Properties predicted by machine learning for possibly hypothetical materials.

ML-DFT (r2SCAN) run on tetragonal In₄Fe₅ (110) [#141] finished: workfunction = 4.30 eV
ML-r²SCAN+rVV10 run on triclinic C₁₈H₃₂N₄O₄ (001) [#2] finished: VBM depth below vacuum = 5.17 eV